ML estimates for materials that may not exist (not first-principles results)

copper neptunium chloride (Cu2NpCl6) (P21/c) by ML-r²SCAN+U → electron effective mass 22.0 electron masses
Sr4BaTe5 (I4/mmm) by ML-r²SCAN+rVV10 → electron effective mass 0.38 electron masses
Sr4TeS3 (R-3m) by ML-r²SCAN+rVV10 → electron effective mass 0.43 electron masses
H24C20Se10N6O15 (Ima2) by ML-r²SCAN+rVV10 → electron effective mass 6.7 electron masses
C13H9MnPO5 (Imma) by ML-r²SCAN+rVV10 → electron effective mass 5.6 electron masses
LiH2N (P21212) by ML-HSE06 with spin-orbit coupling where it matters, over all directions → electron effective mass 0.56 electron masses
Nd2S2Te (I4/mmm) by ML-r2SCAN → electron effective mass 0.54 electron masses
ordered RbNa0.5Li0.5TiF6 (P312) by ML-r2SCAN → electron effective mass 48 electron masses
Al2CaTeO6 (C2/c) by ML-r2SCAN → electron effective mass 1.98 electron masses
YScSe3 (R3c) by ML-r²SCAN+rVV10 → electron effective mass 1.55 electron masses
Y2Cr2O7 (C2/m) by ML-r²SCAN+U → electron effective mass 5.4 electron masses
SrUNbO6 (P-31c) by ML-r²SCAN+U → electron effective mass 11.2 electron masses